Values estimated by a neural network for known or invented materials.

ML-r2SCAN meta-GGA run on Sc12CrTe2Ir2C4S6 [C2/m] finished: C33 = 200 GPa
ML-r2SCAN meta-GGA run on LaAu2InAl [P4/nmm] finished: C33 = 127 GPa
ML-r2SCAN+U run on RbCa6Mn4CoSn2O18 [R-3c] finished: C33 = 247 GPa
ML-r2SCAN meta-GGA run on Na2HfZr2O7 [P-1] finished: C33 = 154 GPa
ML-r2SCAN meta-GGA run on Sr2CaGa2Sb4 [Cmcm] finished: C33 = 64 GPa
ML-r2SCAN meta-GGA run on AlSnO(GaO3) [Pnma] finished: C33 = 224 GPa
ML-r2SCAN+rVV10 run on Ga3PbBr8Cl3 [C2/m] finished: C33 = 16 GPa
ML-r2SCAN meta-GGA run on Tl2Zn3S4 [C222] finished: C33 = 65 GPa